* Sr2PtGa (P63/mmc), (11-22) surface: ML-RPBE adsorption energy of OH by RPBE -1.66 eV
* Al0.625Ga0.375As/Al0.3125Ga0.6875P0.625Sb0.375 on GaAs(001): ML-HSE06 with spin–orbit coupling (remark: this method failed a lab check) electron barrier from the first layer into the second -0.02 eV
* a-SiO2/a-HfO2 heterostructure with a ternary oxide interlayer of 75 cation% Sn and 25 cation% P: ML-DFT-r2SCAN (remark: a learned potential made the glass; this method failed a lab check; the HfO2 is largely crystalline) threshold shift -0.159 V
* Rb2NaVI3Cl3 (C2): ML-r²SCAN+U shear modulus 6.2 GPa
* ScPb7 (Fm-3m): ML-DFT-r2SCAN plasma frequency 5.67 eV
* Ce3Be3Ga8Sn4Ge6 (R3): ML-DFT-r2SCAN estimated band gap 0.00 eV
* RbSb2 (C2/m): ML-DFT-r2SCAN shear modulus 7.8 GPa
* WSeS (P-3m1), interstitial H: ML-DFT-HSE06 (remark: further charges may be stable) transition level above valence band (0/-1) 1.33 eV
* GaAs/Al0.6875Ga0.3125As0.9375P0.0625 heterojunction, coherently strained to (001)-oriented GaSb: ML-HSE06 with spin–orbit coupling (remark: this method failed a lab check) hole barrier from the first layer into the second 0.37 eV
* Zn4TeSe3 (Pmm2): ML-HSE06+D3 estimated band gap 1.99 eV
* Nb3Al (triniobium aluminide) (Pm-3m): ML-DFT-r2SCAN plasma frequency 4.50 eV
* LiBeBr3 (P2_1/m): ML-r²SCAN+rVV10 hole mass 2.21 m_e
* ScCo2 on CdSe(10-10): ML-DFT-r2SCAN interface energy -0.06 J/m²
* melt-quenched amorphous SiBaLaON (27.1 at.% Si, 8.5 at.% Ba, 4.9 at.% La, 38.7 at.% O and 20.8 at.% N): ML-r²SCAN+rVV10 (remark: a learned potential made the glass) density 3.98 g/cm³
* Zr2ScC (Cmmm), migration of the C vacancy, path: the easiest: ML-r²SCAN on a learned potential's paths migration barrier 2.46 eV
* a-Ti0.8La0.2O1.9/monolayer MoSe2 heterojunction: ML-r²SCAN with hybrid band edges (remark: a learned potential made the glass; this method failed a lab check) electron barrier 0.70 eV